| Compound | Method | Interfacial energy per unit area (γ$_{int}$) [J/m²] |
|---|---|---|
| film of Zr$_2$Cu on β-Ga$_2$O$_3$($\bar{2}$01) | ML-r2SCAN | -4.35 |
| film of ScAg$_4$ on InAlAs$_2$(110) | ML-r2SCAN | 0.28 |
| film of CuSe$_2$ on ZnO(10$\bar{1}$0) | ML-r2SCAN | 0.98 |
| ZrRuSi on AlN(000-1) | ML-r2SCAN | 2.05 |
| film of PdGa on Si(111) | ML-r2SCAN | 0.64 |
| ScPd on 3C-SiC(110) | ML-r2SCAN | 1.47 |
| film of Ta$_2$Si on AlGaSb$_2$(001) | ML-r2SCAN | 1.40 |
| film of AuIn$_2$ on Si(001) | ML-r2SCAN | 0.89 |
| ScGe on Ga2AsP(001) | ML-r2SCAN | -0.26 |
| film of Ti$_2$In$_5$ on GaN(000$\bar{1}$) | ML-r2SCAN | 0.72 |
| film of WSi$_2$ on ZnTe(001) | ML-r2SCAN | 2.20 |
| film of V$_2$B$_3$ on GaP(110) | ML-r2SCAN | 1.71 |